Machine-learning estimates, not calculations

With ML-r²SCAN+rVV10, we obtain for tantalum trisulfide (10-2) on nickel(100) a work per unit area to separate the interface into two free surfaces of 2.13 J m⁻². With ML-r²SCAN+rVV10, we obtain for hafnium monosilicide (001) on bismuth oxyiodide (001) (remark: this method failed a lab check: work of separation) a work per unit area to separate the interface into two free surfaces of 0.58 J m⁻². Calculations on cobalt disilicide (110) on HfMo2(110) with ML-r²SCAN+rVV10 yield a work per unit area to separate the interface into two free surfaces of 5.02 J m⁻². Calculations on YGa2(0001) on SrIn2P2(0001) with ML-r²SCAN+rVV10 (remark: this method failed a lab check: work of separation) yield a work per unit area to separate the interface into two free surfaces of 3.03 J m⁻². Calculations on P-3m1 Co2AlSi2(0001) on I41/a CaWO4(112) with ML-r²SCAN+rVV10 (remark: this method failed a lab check: work of separation) yield a work per unit area to separate the interface into two free surfaces of 1.02 J m⁻². With ML-r²SCAN+rVV10, we obtain for P42/nmc ZrO2(001) on P42/ncm AuBr(001) a work per unit area to separate the interface into two free surfaces of 0.23 J m⁻². With ML-r²SCAN+rVV10, we obtain for ruthenium dioxide (100) on tin sesquisulfide (101) (remark: this method failed a lab check: work of separation) a work per unit area to separate the interface into two free surfaces of 0.45 J m⁻². With ML-r²SCAN+rVV10, we obtain for P63/mmc V2GaC(0001) on C2/m NbAs2(10-1) a work per unit area to separate the interface into two free surfaces of 3.35 J m⁻². Calculations on VRh3(111) on tantalum ditelluride (20-1) with ML-r²SCAN+rVV10 yield a work per unit area to separate the interface into two free surfaces of 1.8 J m⁻². Calculations on tungsten carbide (10-10) on rubidium sulfide (111) with ML-r²SCAN+rVV10 (remark: this method failed a lab check: work of separation) yield a work per unit area to separate the interface into two free surfaces of 0.66 J m⁻². Calculations on B13C2(01-15) on lanthanum oxychloride (001) with ML-r²SCAN+rVV10 (remark: this method failed a lab check: work of separation) yield a work per unit area to separate the interface into two free surfaces of 0.65 J m⁻². With ML-r²SCAN+rVV10, we obtain for hexagonal carbon(0001) on scandium monosulfide (100) a work per unit area to separate the interface into two free surfaces of 0.38 J m⁻². Calculations on dinickel silicide (001) on aluminum antimonide (110) with ML-r²SCAN+rVV10 (remark: this method failed a lab check: work of separation) yield a work per unit area to separate the interface into two free surfaces of 2.13 J m⁻². With ML-r²SCAN+rVV10, we obtain for PdCoO2(01-12) on ruthenium(0001) a work per unit area to separate the interface into two free surfaces of 3.05 J m⁻². Calculations on silica(110) [I-42d] on GeAsSe(001) with ML-r²SCAN+rVV10 yield a work per unit area to separate the interface into two free surfaces of 0.14 J m⁻². Calculations on vanadium nitride (100) on SmRh(100) with ML-r²SCAN+rVV10 yield a work per unit area to separate the interface into two free surfaces of 2.81 J m⁻². Calculations on magnesium hydride (110) on aluminum antimonide (110) with ML-r²SCAN+rVV10 yield a work per unit area to separate the interface into two free surfaces of 0.89 J m⁻². With ML-r²SCAN+rVV10, we obtain for P-6m2 ZrTe(11-20) on Fm-3m PbTe(110) (remark: this method failed a lab check: work of separation) a work per unit area to separate the interface into two free surfaces of 1.11 J m⁻². Calculations on aluminum(110) on manganese arsenide (10-11) with ML-r²SCAN+rVV10 yield a work per unit area to separate the interface into two free surfaces of 1.89 J m⁻². Calculations on SrBi2O4(100) on tin telluride (110) with ML-r²SCAN+rVV10 yield a work per unit area to separate the interface into two free surfaces of 0.37 J m⁻². With ML-r²SCAN+rVV10, we obtain for palladium(110) on CuAl(10-1) a work per unit area to separate the interface into two free surfaces of 4.88 J m⁻². With ML-r²SCAN+rVV10, we obtain for zinc(0001)/zirconia(110) (polar orthorhombic hafnia type) (remark: this method failed a lab check: a work of adhesion's change between two substrates) a reversible work per unit area to separate the interface into two free surfaces of 0.96 J m⁻². Calculations on Pnma TiB(001) on Fm-3m RbCl(110) with ML-r²SCAN+rVV10 (remark: this method failed a lab check: work of separation) yield a work per unit area to separate the interface into two free surfaces of 0.77 J m⁻². Calculations on CoPt(100) on LuRh2(110) with ML-r²SCAN+rVV10 yield a work per unit area to separate the interface into two free surfaces of 4.76 J m⁻².